Estimates for ideal, clean interfaces

ML-r²SCAN+rVV10 run on cubic RbH(110)/tetragonal Th2N2Te(103) finished: interfacial work of separation = 0.64 J m⁻²
ML-r²SCAN+rVV10 run on cubic Po(100)/hexagonal Ni3N(0001) finished: interfacial work of separation = 2.23 J m⁻²
ML-r²SCAN+rVV10 run on monoclinic ZrS3(001)/cubic BaF2(110) finished: interfacial work of separation = 0.27 J m⁻²
ML-r²SCAN+rVV10 run on Pnma PtGe(001) on P4/nmm TaMoN(001) finished: interfacial work of separation = 1.63 J m⁻²
ML-r²SCAN+rVV10 run on cubic HoRh(110)/orthorhombic CrB4(100) finished: interfacial work of separation = 4.29 J m⁻²
ML-r²SCAN+rVV10 run on Cr(110) on top of BiOCl(001) (remark: this method failed a lab check: a work of adhesion's change between two substrates) finished: interfacial work of separation = 1.22 J m⁻²
ML-r²SCAN+rVV10 run on Fm-3m ScSb(100) on Fm-3m KF(100) (remark: this method failed a lab check: work of separation) finished: interfacial work of separation = 0.36 J m⁻²
ML-r²SCAN+rVV10 run on hexagonal AgCoO2(0001)/tetragonal CaWO4(112) finished: interfacial work of separation = 0.77 J m⁻²